Estimates, from a fitted model

For each compound: ML-estimated fundamental band gap [eV]; ML-estimated Young modulus [gigapascals]; ML-estimated bulk modulus [GPa]; ML-estimated volume per atom [Å³/atom]
Na4GeSe4 is 2.47 25.6 22.6 25.9
Cu4Rb2Se9Sm4 is 1.52 62 44.2 25.0
Ba3GaS4I is 3.44 51 37.8 29.5
B0.95N0.05 is 1.69 402 186 7.43
Na2O5Sn2 is 3.64 133 101 12.57
Br0.02Cl1.98Pb is 4.37 27.4 33.0 26.1
BaMg8As2P4 is 1.60 94 53 22.7
PrSnClO4 is 3.60 91 86 16.14
Ti0.0009Si0.046Sn0.0081O0.945 (Fd-3m, #227) is 3.09 19.9 12.7 15.33
Bi2S2.85Se0.15 is 1.17 48.3 37.2 25.2
ZrTl2Pb0.9Sr0.1Se4 is 0.99 46.2 37.0 27.9
CsSnCl2.62Br0.38 is 2.58 25.6 19.8 34.6
Bi2Se2.07Te0.93 is 0.24 51 42.0 30.0
KScTe2 is 1.67 49.0 31.9 32.0
C0.3Si0.7 (Fd-3m, #227) is 1.24 270 157 13.24
Pb2Ta6Te2O21 is 3.45 151 112 13.92